According to ML-r2SCAN, rhombohedral Ti-Co-Sn compound Ti7Co6Sn7 [R3] has an incompressibility of 127 GPa. At the ML-HSE06 + SOC level, the interface of In0.625Al0.375As with In0.5625Ga0.4375P, coherently strained to (001)-oriented InP (remark: this method failed a lab check) shows a conduction band step from In0.625Al0.375As to In0.5625Ga0.4375P of 0.1 eV. At the ML-r2SCAN level, monoclinic AlSbO4 (110) [C2/c] shows an ionization potential (IP) of 7.7 eV. According to ML-r2SCAN+rVV10 with HSE06 band edges, a film of cubic Na (110) on monoclinic HfS3 (001) (remark: this method failed a lab check) has a ΦBn of 0.2 eV. According to ML-r2SCAN, Zr3Ni8Zn [R3m] has a predicted bandgap energy of 0.0 eV. According to ML-r2SCAN, amorphous Ni68W32 (remark: a learned potential made the glass) has a dens. of 13.5 g/cm3. According to ML-r2SCAN, the (51-1) surface of Sr3GaO2 [C2/m] has a DFT-r2SCAN CO adsorption energy of -1.2 eV. At the ML-HSEsol level, orthorhombic Ti11VIn8Ge3O42 [Pnma] shows an ε_inf of 4.6.